Machine-learning estimates, not calculations

With estimated r²SCAN+rVV10, we obtain for P42/mmc PtS(101) on Pm-3m BaSnO3(110) a work per unit area to separate the interface into two free surfaces of 1.14 J/m2.

Calculations on VB(010) [Cmcm]/ZrSiO4(110) [I41/amd] with estimated r²SCAN+rVV10 (remark: this method failed a lab check: work of separation) yield a work per unit area to separate the interface into two free surfaces of 1.97 J/m2.

Calculations on Cu(111) on AlF3(11−20) (rhombohedral trifluoride structure) with estimated r²SCAN+rVV10 (remark: this method failed a lab check: a work of adhesion's change between two substrates) yield a reversible work per unit area to separate the interface into two free surfaces of 0.32 J/m2.

Calculations on Cmcm YSi(001) on P42/n Zr3Si(100) with estimated r²SCAN+rVV10 yield a work per unit area to separate the interface into two free surfaces of 2.54 J/m2.

With estimated r²SCAN+rVV10, we obtain for GaSb(110) [F-43m]/SiB3(010) [Imma] a work per unit area to separate the interface into two free surfaces of 1.76 J/m2.

With estimated r²SCAN+rVV10, we obtain for ScNi2(111) [Fd-3m]/LaZn5(10-10) [P6/mmm] a work per unit area to separate the interface into two free surfaces of 3.18 J/m2.

Calculations on P4/mmm TaRu(110) on P63/mmc Zr2InN(0001) with estimated r²SCAN+rVV10 yield a work per unit area to separate the interface into two free surfaces of 4.54 J/m2.

Calculations on P-62m TaN(10-10) on Pnma CaH2(001) with estimated r²SCAN+rVV10 (remark: this method failed a lab check: work of separation) yield a work per unit area to separate the interface into two free surfaces of 1.96 J/m2.

Calculations on MgCu2(100) [Fd-3m]/Ta3Al2C(100) [P4132] with estimated r²SCAN+rVV10 yield a work per unit area to separate the interface into two free surfaces of 3.59 J/m2.

With estimated r²SCAN+rVV10, we obtain for TiAl3(112) [I4/mmm]/KF(100) [Fm-3m] (remark: this method failed a lab check: work of separation) a work per unit area to separate the interface into two free surfaces of 0.53 J/m2.

Calculations on ThRh3(110) [Pm-3m]/LaCd(100) [Pm-3m] with estimated r²SCAN+rVV10 yield a work per unit area to separate the interface into two free surfaces of 4.29 J/m2.

Calculations on AgScO2(01-12) [R-3m]/Sr3SiO(010) [Pnma] with estimated r²SCAN+rVV10 yield a work per unit area to separate the interface into two free surfaces of 1.18 J/m2.

Calculations on Ni3Si(110) [Pm-3m]/ZrN(100) [Fm-3m] with estimated r²SCAN+rVV10 yield a work per unit area to separate the interface into two free surfaces of 3.27 J/m2.

With estimated r²SCAN+rVV10, we obtain for YNiSb(100) [F-43m]/AlSb(110) [F-43m] a work per unit area to separate the interface into two free surfaces of 1.28 J/m2.

Calculations on Ca(001) on HfO2(001) (tetragonal zirconia structure) with estimated r²SCAN+rVV10 (remark: this method failed a lab check: a work of adhesion's change between two substrates) yield a reversible work per unit area to separate the interface into two free surfaces of 1.47 J/m2.

With estimated r²SCAN+rVV10, we obtain for IrSi(101) [Pnma]/Pt(111) [Fm-3m] a work per unit area to separate the interface into two free surfaces of 4.08 J/m2.

With estimated r²SCAN+rVV10, we obtain for PdCu3(100) [Pm-3m]/NbB(010) [Cmcm] a work per unit area to separate the interface into two free surfaces of 4.06 J/m2.

Calculations on YPd3(100) [Pm-3m]/LaYO3(100) [Pnma] with estimated r²SCAN+rVV10 (remark: this method failed a lab check: work of separation) yield a work per unit area to separate the interface into two free surfaces of 1.55 J/m2.

With estimated r²SCAN+rVV10, we obtain for CoGe(001) [C2/m]/SnSe(111) [Cmcm] (remark: this method failed a lab check: work of separation) a work per unit area to separate the interface into two free surfaces of 1.9 J/m2.

With estimated r²SCAN+rVV10, we obtain for Ni3C(11-23) [R-3c]/CdP2(100) [Pna21] (remark: this method failed a lab check: work of separation) a work per unit area to separate the interface into two free surfaces of 1.92 J/m2.

With estimated r²SCAN+rVV10, we obtain for Pm-3m RuAl(110) on R-3m KYS2(0001) (remark: this method failed a lab check: work of separation) a work per unit area to separate the interface into two free surfaces of 0.36 J/m2.

Calculations on I41/amd ThSiO4(110) on P63/m Ba4Ta2O9(10-12) with estimated r²SCAN+rVV10 yield a work per unit area to separate the interface into two free surfaces of 0.84 J/m2.

Calculations on SrF2(111) [Fm-3m]/Ba2PCl(0001) [R-3m] with estimated r²SCAN+rVV10 yield a work per unit area to separate the interface into two free surfaces of 0.2 J/m2.

With estimated r²SCAN+rVV10, we obtain for Rh(001) on TiSi2(111) (C49 structure) (remark: this method has passed no lab check, and failed one on pairs that react) a reversible work per unit area to separate the interface into two free surfaces of 4.94 J/m2.

With estimated r²SCAN+rVV10, we obtain for Cmcm FeAl6(100) on I41/amd Sn(100) a work per unit area to separate the interface into two free surfaces of 1.32 J/m2.

Calculations on Ag3PS4(010) [Pmn21]/TeO2(110) [P41212] with estimated r²SCAN+rVV10 yield a work per unit area to separate the interface into two free surfaces of 0.43 J/m2.

Calculations on Ni2Si(101) [Pnma]/Ti(10-10) [P63/mmc] with estimated r²SCAN+rVV10 yield a work per unit area to separate the interface into two free surfaces of 4.65 J/m2.

Calculations on ZrB2(0001) [P6/mmm]/Mo(110) [Im-3m] with estimated r²SCAN+rVV10 yield a work per unit area to separate the interface into two free surfaces of 5.81 J/m2.

Calculations on HoHg(100) [Pm-3m]/Sr4As2O(001) [I4/mmm] with estimated r²SCAN+rVV10 (remark: this method failed a lab check: work of separation) yield a work per unit area to separate the interface into two free surfaces of 1.25 J/m2.

With estimated r²SCAN+rVV10, we obtain for Gd3NbO7(100) [Cmcm]/La2Zr2O7(110) [Fd-3m] a work per unit area to separate the interface into two free surfaces of 2.05 J/m2.

Calculations on Nb2GaC(0001) [P63/mmc]/KErTe2(10-14) [R-3m] with estimated r²SCAN+rVV10 (remark: this method failed a lab check: work of separation) yield a work per unit area to separate the interface into two free surfaces of 1.71 J/m2.

Calculations on Ba3SnO(110) [Pm-3m]/CaNb2O6(010) [Pbcn] with estimated r²SCAN+rVV10 (remark: this method failed a lab check: work of separation) yield a work per unit area to separate the interface into two free surfaces of 0.97 J/m2.